Estimates for ideal, clean interfaces

According to surrogate r²SCAN+rVV10, P63/mmc Be(0001) on Pm-3m ScAl3(110) has a work of separation of 2.41 J/m2. At the surrogate r²SCAN+rVV10 level, the Cu(001)/AlN(11−20) interface (remark: this method failed its lab check) shows a work of separation of 1.86 J/m2. At the surrogate r²SCAN+rVV10 level, the cubic HfB12(111)/zinc-blende ZnTe(110) interface (remark: this method failed a lab check: work of separation) shows a work of separation of 1.22 J/m2. According to surrogate r²SCAN+rVV10, P63/mmc MoSe2(0001) on P212121 BaGeO3(001) has a work of separation of 0.36 J/m2. At the surrogate r²SCAN+rVV10 level, the bcc Li(110)/rhombohedral RbYS2(10-14) interface (remark: this method failed a lab check: work of separation) shows a work of separation of 0.56 J/m2. According to surrogate r²SCAN+rVV10, the rhombohedral BaSiF6(11-20)/hexagonal GaN(10-10) interface has a work of separation of 0.51 J/m2. At the surrogate r²SCAN+rVV10 level, the Ir(111)/IrO2(110) interface (remark: this method has passed no lab check, and failed one on pairs that react) shows a work of separation of 2.35 J/m2. At the surrogate r²SCAN+rVV10 level, the MoSi2-type TaNi2(112)/tetragonal MgF2(110) interface (remark: this method failed a lab check: work of separation) shows a work of separation of 0.87 J/m2.